ML estimates for materials that may not exist (not simulated directly)

[ML-r²SCAN] Hf5Sb4(01-11) in P-3m1: work function = 3.99 eV
[ML-r²SCAN] K2Li2AsP2O9 in C2/c: bulk modulus = 38.0 GPa
[ML-RPBE] Li2PtGe3 in Cmcm, (010) surface: adsorption energy of N by RPBE = 0.69 eV
[ML-r²SCAN] Mn8Al5CrSn in R-3m: energy of formation = -0.16 eV/atom
[ML-r²SCAN+rVV10] TaMoN (001)/cubic GaN (111)A junction (remark: this method failed a lab check): work of separation = 2.96 J/m²
[ML-r²SCAN] a-(TeO2)0.438(Ta2O5)0.203(Y2O3)0.195(La2O3)0.164 (remark: a learned potential made the glass): static dielectric constant = 18.8
[ML-r²SCAN+rVV10] amorphous Nb60Hf40 oxide (remark: a learned potential made the glass): density = 6.03 g/cm³
[ML-PBEsol] CoRu3Sn6SrTe6 in R-3: bulk modulus = 86 GPa